# Neural-network predictions for known or invented materials

hexagonal Mg3Ca2Ag3 (P-62m)
functional: ML-DFT (r2SCAN)
lowest of the three principal unscreened plasma energies: 4.84 eV